# Surrogate-model predictions (not first-principles results)

When the junction between lanthanum gallate and BiLuO3 (substrate: Ba0.5Sr0.5Sn0.25Ge0.75O3(001)) is calculated with an ML model of a dielectric-dependent hybrid with spin–orbit coupling (remark: this method failed a lab check), the Ec(BiLuO3) - Ec(LaGaO3) is -0.8 eV.
When the junction between SrTi0.5Sn0.5O3 and KSb0.75Ta0.25O3 (substrate: KTa0.5Nb0.5O3(001)) is calculated with an ML model of a dielectric-dependent hybrid with spin–orbit coupling (remark: this method failed a lab check), the Ec(KTa0.25Sb0.75O3) - Ec(SrSn0.5Ti0.5O3) is -2.5 eV.
We ran an ML model of a dielectric-dependent hybrid with spin–orbit coupling on LiSbO3/SrHf0.75Sn0.25O3 on NaSbO3(001) (remark: this method failed a lab check) and found that its Ec(SrHf0.75Sn0.25O3) - Ec(LiSbO3) is 2.6 eV.
When the junction between La0.5Y0.5Al0.75Sc0.25O3 and NaSb0.5Ta0.5O3 (substrate: SrTiO3(001)) is calculated with an ML model of a dielectric-dependent hybrid with spin–orbit coupling (remark: this method failed a lab check), the Ec(NaTa0.5Sb0.5O3) - Ec(La0.5Y0.5Al0.75Sc0.25O3) is -1.9 eV.
When β-Al1.5In0.25Ga0.25O3/β-Al0.75Ga1.25O3 on β-Al0.25Ga1.75O3(−201) is calculated with an ML model of a dielectric-dependent hybrid with spin–orbit coupling (remark: this method failed a lab check), the Ec(β-Al0.75Ga1.25O3) - Ec(β-Al1.5In0.25Ga0.25O3) is -0.4 eV.
We ran an ML model of a dielectric-dependent hybrid with spin–orbit coupling on β-Ga2O3/β-Al0.75In0.5Ga0.75O3 on β-Al0.25Ga1.75O3(010) (remark: this method failed a lab check) and found that its Ec(β-Al0.75In0.5Ga0.75O3) - Ec(β-Ga2O3) is -0.1 eV.
When the junction between Na0.5K0.5TaO3 and strontium stannate (substrate: Ba0.5Pb0.5TiO3(001)) is calculated with an ML model of a dielectric-dependent hybrid with spin–orbit coupling (remark: this method failed a lab check), the Ec(SrSnO3) - Ec(K0.5Na0.5TaO3) is 0.2 eV.
We ran an ML model of a dielectric-dependent hybrid with spin–orbit coupling on KTa0.5Sb0.5O3/LaGaO3 on SrTiO3(001) (remark: this method failed a lab check) and found that its Ec(LaGaO3) - Ec(KTa0.5Sb0.5O3) is 0.8 eV.
When the junction between BaGe0.25Ti0.75O3 and BiGaO3 (substrate: NdGaO3(001)) is calculated with an ML model of a dielectric-dependent hybrid with spin–orbit coupling (remark: this method failed a lab check), the Ec(BiGaO3) - Ec(BaTi0.75Ge0.25O3) is 0.7 eV.
When BaTiO3/Ba0.5Pb0.5TiO3 on LaScO3(001) is calculated with an ML model of a dielectric-dependent hybrid with spin–orbit coupling (remark: this method failed a lab check), the Ec(Ba0.5Pb0.5TiO3) - Ec(BaTiO3) is -0.1 eV.
When β-Al0.75In0.5Ga0.75O3/β-Al1.5In0.25Ga0.25O3 on β-Ga2O3(010) is calculated with an ML model of a dielectric-dependent hybrid with spin–orbit coupling (remark: this method failed a lab check), the Ec(β-Al1.5In0.25Ga0.25O3) - Ec(β-Al0.75In0.5Ga0.75O3) is 1.0 eV.
When the junction between PbTi0.25Zr0.75O3 and KNb0.25Ta0.75O3 (substrate: BaSn0.75Ge0.25O3(001)) is calculated with an ML model of a dielectric-dependent hybrid with spin–orbit coupling (remark: this method failed a lab check), the Ec(KTa0.75Nb0.25O3) - Ec(PbZr0.75Ti0.25O3) is -0.7 eV.
When the junction between silver niobate and potassium tantalate (substrate: YAl0.75Lu0.25O3(001)) is calculated with an ML model of a dielectric-dependent hybrid with spin–orbit coupling (remark: this method failed a lab check), the Ec(KTaO3) - Ec(AgNbO3) is 0.7 eV.
When the junction between β-Ga0.75Al1.25O3 and β-In0.5Al1.5O3 (substrate: β-Al0.25Ga1.75O3(−201)) is calculated with an ML model of a dielectric-dependent hybrid with spin–orbit coupling (remark: this method failed a lab check), the Ec(β-Al1.5In0.5O3) - Ec(β-Al1.25Ga0.75O3) is -0.1 eV.
We ran an ML model of a dielectric-dependent hybrid with spin–orbit coupling on β-Al0.5Ga1.5O3/β-Al1.25In0.25Ga0.5O3 on β-Al0.75Ga1.25O3(001) (remark: this method failed a lab check) and found that its Ec(β-Al1.25In0.25Ga0.5O3) - Ec(β-Al0.5Ga1.5O3) is 0.2 eV.
When the junction between β-AlGaO3 and β-In0.25Al0.75GaO3 (substrate: β-Al0.5In0.25Ga1.25O3(001)) is calculated with an ML model of a dielectric-dependent hybrid with spin–orbit coupling (remark: this method failed a lab check), the Ec(β-Al0.75In0.25GaO3) - Ec(β-AlGaO3) is -0.4 eV.